Task: estimate the ML-DFT-r2SCAN result for GaZn4Si in C2/m, No. 12.
Answer: Fermi-surface rms average of v_F 12.8 ×10⁵ m/s

Q: What does ML-DFT-r2SCAN give for In3Ba8N in C222, No. 21?
A: The Fermi-surface rms average of v_F is 1.61 ×10⁵ m/s.

Task: estimate the ML-DFT-r2SCAN result for ZnIrLa2C in P4/mmm, No. 123.
Answer: Fermi-surface rms average of v_F 5.30 ×10⁵ m/s

Q: What does ML-DFT-r2SCAN give for Mn4ZnHf5 in P4/mmm, No. 123?
A: The Fermi-surface rms average of v_F is 2.78 ×10⁵ m/s.

Q: What does ML-DFT-r2SCAN give for Y3Cu2Si3 in Cmcm?
A: The Fermi-surface rms average of v_F is 3.24 ×10⁵ m/s.

Task: estimate the ML-DFT-r2SCAN result for Os3CoTi8 in P4/mmm, No. 123.
Answer: Fermi-surface rms average of v_F 3.19 ×10⁵ m/s

Task: estimate the ML-DFT-r2SCAN result for AlPt2ZnY in I-4m2, No. 119.
Answer: Fermi-surface rms average of v_F 7.29 ×10⁵ m/s

Q: What does ML-DFT-r2SCAN give for Fe5B2S in I4/mcm, No. 140?
A: The Fermi-surface rms average of v_F is 2.65 ×10⁵ m/s.

Task: estimate the ML-DFT-r2SCAN result for Ir2SrAs4 in I4/mmm, No. 139.
Answer: Fermi-surface rms average of v_F 5.59 ×10⁵ m/s

Task: estimate the ML-DFT-r2SCAN result for GaCoSn2 in I4/mmm, No. 139.
Answer: Fermi-surface rms average of v_F 5.95 ×10⁵ m/s

Task: estimate the ML-DFT-r2SCAN result for Ir3VCa2Si4 in P-4m2, No. 115.
Answer: Fermi-surface rms average of v_F 3.87 ×10⁵ m/s

Q: What does ML-DFT-r2SCAN give for Ca8Ni3PdPt3Rh in P-3?
A: The Fermi-surface rms average of v_F is 3.68 ×10⁵ m/s.